Output of a DFT surrogate for materials that may not exist (not simulated directly)

Al0.5625Ga0.4375P/MgS on AlP(001) by ML-HSE06 with spin–orbit coupling (remark: this method failed a lab check) -> hole barrier from the first layer into the second 1.83 eV
junction between InGaAs (In content 93.75%) and InPSb (Sb content 25%), coherently strained to (001)-oriented InP by ML-HSE06 with spin–orbit coupling (remark: this method failed a lab check) -> hole barrier from the first layer into the second -0.05 eV
junction between InGaAs (In content 75%) and AlAsSb (Sb content 25%), coherently strained to (001)-oriented In<sub>0.625</sub>Al<sub>0.375</sub>As by ML-HSE06 with spin–orbit coupling (remark: this method failed a lab check) -> hole barrier from the first layer into the second 0.17 eV
junction between In<sub>0.25</sub>Ga<sub>0.75</sub>As<sub>0.125</sub>Sb<sub>0.875</sub> and In<sub>0.0625</sub>Al<sub>0.9375</sub>As<sub>0.1875</sub>Sb<sub>0.8125</sub>, coherently strained to (001)-oriented In<sub>0.75</sub>Al<sub>0.25</sub>As by ML-HSE06 with spin–orbit coupling (remark: this method failed a lab check) -> hole barrier from the first layer into the second 0.54 eV
junction between In<sub>0.8125</sub>Ga<sub>0.1875</sub>As<sub>0.3125</sub>P<sub>0.6875</sub> and InGaAs (In content 31.25%), coherently strained to (110)-oriented InP by ML-HSE06 with spin–orbit coupling (remark: this method failed a lab check) -> hole barrier from the first layer into the second -0.33 eV
junction between AlGaSb (Al content 50%) and In<sub>0.1875</sub>Al<sub>0.8125</sub>As<sub>0.125</sub>Sb<sub>0.875</sub>, coherently strained to (001)-oriented GaSb by ML-HSE06 with spin–orbit coupling (remark: this method failed a lab check) -> hole barrier from the first layer into the second 0.17 eV
junction between GaAs and In<sub>0.6875</sub>Ga<sub>0.3125</sub>As<sub>0.375</sub>P<sub>0.625</sub>, coherently strained to (110)-oriented GaAs by ML-HSE06 with spin–orbit coupling (remark: this method failed a lab check) -> hole barrier from the first layer into the second 0.06 eV
junction between In<sub>0.625</sub>Ga<sub>0.375</sub>As<sub>0.5625</sub>P<sub>0.4375</sub> and GaAs, coherently strained to (001)-oriented InP by ML-HSE06 with spin–orbit coupling (remark: this method failed a lab check) -> hole barrier from the first layer into the second -0.30 eV
junction between In<sub>0.625</sub>Ga<sub>0.375</sub>As<sub>0.8125</sub>P<sub>0.1875</sub> and CdS, coherently strained to (001)-oriented InP by ML-HSE06 with spin–orbit coupling (remark: this method failed a lab check) -> hole barrier from the first layer into the second 1.30 eV
junction between InAs and InAsP (P content 62.5%), coherently strained to (110)-oriented GaSb by ML-HSE06 with spin–orbit coupling (remark: this method failed a lab check) -> hole barrier from the first layer into the second 0.15 eV
junction between SiGe (Ge content 15.625%) and Al<sub>0.875</sub>Ga<sub>0.125</sub>As<sub>0.8125</sub>Sb<sub>0.1875</sub>, coherently strained to (110)-oriented Ge by ML-HSE06 with spin–orbit coupling (remark: this method failed a lab check) -> hole barrier from the first layer into the second 0.16 eV
junction between InAlAs (In content 87.5%) and InAlAs (In content 68.75%), coherently strained to (001)-oriented Al<sub>0.9375</sub>Ga<sub>0.0625</sub>Sb by ML-HSE06 with spin–orbit coupling (remark: this method failed a lab check) -> hole barrier from the first layer into the second 0.02 eV